{"compound": "Na8V3Ag5Mo2O20", "space_group": "I-42m, #121", "method": "ML-DFT-r2SCAN", "hole density of states mass [m_e]": 4.5}